* amorphous Ge24Sb17S59: ML-r²SCAN+D3 (remark: a learned potential made the glass) energy of formation -0.2 eV atom⁻¹
* Al23.3Si5.1Ta4.7Ti3.3O63.6 glass: ML-DFT-r2SCAN (remark: a learned potential made the glass) energy of formation -3.1 eV atom⁻¹
* amorphous Si78Ta16Sc6 oxynitride with 30% N: ML-DFT-r2SCAN (remark: a learned potential made the glass) energy of formation -2.3 eV atom⁻¹
* Al12.9Si12.2Ta8.8O66 glass: ML-DFT-r2SCAN (remark: a learned potential made the glass) energy of formation -3.0 eV atom⁻¹
* amorphous Y47Si37Al16 oxide: ML-DFT-r2SCAN (remark: a learned potential made the glass) energy of formation -3.4 eV atom⁻¹
* germanium-silicon-arsenic-tellurium-selenium glass (14 at.% Ge, 9 at.% Si, 17 at.% As, 26 at.% Te and 34 at.% Se): ML-r²SCAN+D3 (remark: a learned potential made the glass) energy of formation -0.1 eV atom⁻¹
* Si30.1Y8O41.5N20.4 glass: ML-DFT-r2SCAN (remark: a learned potential made the glass) energy of formation -2.4 eV atom⁻¹
* tantalum-tellurium-selenium glass (11 at.% Ta, 31 at.% Te and 58 at.% Se): ML-r²SCAN+D3 (remark: a learned potential made the glass) energy of formation -0.2 eV atom⁻¹
* amorphous Sb30Ge23Se31Te16: ML-r²SCAN+D3 (remark: a learned potential made the glass) energy of formation 0.0 eV atom⁻¹
* amorphous As48Sb6Se46: ML-r²SCAN+D3 (remark: a learned potential made the glass) energy of formation 0.0 eV atom⁻¹
* Si32.1Sr3.6O57.2N7.1 glass: ML-DFT-r2SCAN (remark: a learned potential made the glass) energy of formation -2.7 eV atom⁻¹
* arsenic-selenium glass (15 at.% As and 85 at.% Se): ML-r²SCAN+D3 (remark: a learned potential made the glass) energy of formation 0.1 eV atom⁻¹
* amorphous Sc53Si28Mg19 oxynitride with 33% N: ML-DFT-r2SCAN (remark: a learned potential made the glass) energy of formation -2.6 eV atom⁻¹
* Ti19.7Te13.7O66.7 glass: ML-DFT-r2SCAN (remark: a learned potential made the glass) energy of formation -2.2 eV atom⁻¹
* Ge31.4Sc2.4O66.3 glass: ML-DFT-r2SCAN (remark: a learned potential made the glass) energy of formation -2.2 eV atom⁻¹
* amorphous Si67Sr33 oxynitride with 14% N: ML-DFT-r2SCAN (remark: a learned potential made the glass) energy of formation -2.8 eV atom⁻¹
* amorphous Si77Ta15Ti8 oxynitride with 39% N: ML-DFT-r2SCAN (remark: a learned potential made the glass) energy of formation -2.1 eV atom⁻¹
* arsenic-selenium-sulfur glass (18 at.% As, 20 at.% Se and 62 at.% S): ML-r²SCAN+D3 (remark: a learned potential made the glass) energy of formation 0.0 eV atom⁻¹
* germanium-tellurium-selenium glass (12 at.% Ge, 81 at.% Te and 7 at.% Se): ML-r²SCAN+D3 (remark: a learned potential made the glass) energy of formation 0.1 eV atom⁻¹
* amorphous Ge14Si13Te59Se14: ML-r²SCAN+D3 (remark: a learned potential made the glass) energy of formation 0.0 eV atom⁻¹
* germanium-antimony-tellurium-selenium glass (31 at.% Ge, 25 at.% Sb, 24 at.% Te and 20 at.% Se): ML-r²SCAN+D3 (remark: a learned potential made the glass) energy of formation 0.0 eV atom⁻¹
* (Ga0.86Y0.14)2O3 glass: ML-DFT-r2SCAN (remark: a learned potential made the glass) energy of formation -2.4 eV atom⁻¹
* Si21.5Ta11.8Ti1.4O45N20.2 glass: ML-DFT-r2SCAN (remark: a learned potential made the glass) energy of formation -2.2 eV atom⁻¹
* Si30.3Mg4.5O65.2 glass: ML-DFT-r2SCAN (remark: a learned potential made the glass) energy of formation -2.9 eV atom⁻¹
* Al29.3La8.3Si2O60.4 glass: ML-DFT-r2SCAN (remark: a learned potential made the glass) energy of formation -3.3 eV atom⁻¹
* amorphous Ga33As10S57: ML-r²SCAN+D3 (remark: a learned potential made the glass) energy of formation -0.6 eV atom⁻¹
* gallium-arsenic-antimony-sulfur glass (14 at.% Ga, 21 at.% As, 28 at.% Sb and 37 at.% S): ML-r²SCAN+D3 (remark: a learned potential made the glass) energy of formation -0.2 eV atom⁻¹
* germanium-silicon-arsenic-sulfur glass (22 at.% Ge, 11 at.% Si, 23 at.% As and 44 at.% S): ML-r²SCAN+D3 (remark: a learned potential made the glass) energy of formation -0.2 eV atom⁻¹
* germanium-arsenic-sulfur glass (15 at.% Ge, 16 at.% As and 69 at.% S): ML-r²SCAN+D3 (remark: a learned potential made the glass) energy of formation -0.1 eV atom⁻¹
* amorphous Ge28Sb7Se65: ML-r²SCAN+D3 (remark: a learned potential made the glass) energy of formation -0.2 eV atom⁻¹
* Si20.5Al13.9Ti2.2O57.7N5.7 glass: ML-DFT-r2SCAN (remark: a learned potential made the glass) energy of formation -2.8 eV atom⁻¹
* germanium-tellurium-selenium glass (25 at.% Ge, 67 at.% Te and 8 at.% Se): ML-r²SCAN+D3 (remark: a learned potential made the glass) energy of formation 0.0 eV atom⁻¹